Estimated by a model fitted to DFT

Within ML-predicted HSE06, a complex of palladium on the germanium site and arsenic on the silicon site in zinc-blende SiGe (ordered mixed crystal) (remark: shallow levels aren't counted) is found to have a trap level E_t − E_v (+/0) of 0.27 eV.
Within estimated HSE06, a complex of niobium on the zinc site and gallium on the zinc site in wurtzite zinc monoxide in P63mc, no. 186 (remark: shallow levels aren't counted) is found to have a trap level E_t − E_v (3+/2+) of 1.6 eV.
Within surrogate HSE06, Ge on In's site next to Li on In's site in bixbyite In2O3 in Ia-3 (remark: shallow levels aren't counted) is found to have a trap level E_t − E_v (+/0) of 0.79 eV.
Within ML-HSE06, In on Al's site next to interstitial Al in wurtzite AlN in P63mc (remark: shallow levels aren't counted) is found to have a trap level E_t − E_v (2+/+) of 3.5 eV.
A complex of an interstitial beryllium atom and silicon on the indium site in zinc-blende indium monophosphide in F-43m, no. 216 was studied in ML-predicted HSE06 (remark: shallow levels aren't counted), where its trap level E_t − E_v (3+/+) equals 0.81 eV.
Within estimated HSE06, Au on Si's site next to interstitial K in diamond cubic Si in Fd-3m (remark: shallow levels aren't counted) is found to have a trap level E_t − E_v (+/0) of 0.27 eV.
Within surrogate HSE06, a complex of tellurium on the oxygen site and lithium on the zinc site in monoclinic indium gallium zinc oxide (InGaZnO4) in P2/m, no. 10 (ordered mixed crystal) (remark: shallow levels aren't counted) is found to have a trap level E_t − E_v (0/−) of 1.84 eV.
A complex of an interstitial iron atom and lithium on the magnesium site in cubic magnesium monoxide (MgO) in Fm-3m, no. 225 was studied in ML-HSE06 (remark: shallow levels aren't counted), where its trap level E_t − E_v (+/0) equals 3.29 eV.
Within surrogate HSE06, interstitial Li next to interstitial Mn in diamond-cubic Ge in Fd-3m (remark: shallow levels aren't counted) is found to have a trap level E_t − E_v (+/0) of 0.67 eV.
A complex of an interstitial vanadium atom and titanium on the hafnium site in ferroelectric orthorhombic hafnium(IV) oxide was studied in ML-predicted HSE06 (remark: shallow levels aren't counted), where its trap level E_t − E_v (2−/3−) equals 5.41 eV.
Within estimated HSE06, a complex of oxygen on the nitrogen site and hafnium on the boron site in c-boron nitride (remark: shallow levels aren't counted) is found to have a trap level E_t − E_v (2+/+) of 3.44 eV.
A complex of niobium on the silicon site and calcium on the silicon site in orthorhombic disilicon dinitride oxide (Si2N2O) in Cmc21, no. 36 was studied in ML-HSE06 (remark: shallow levels aren't counted), where its trap level E_t − E_v (0/−) equals 1.78 eV.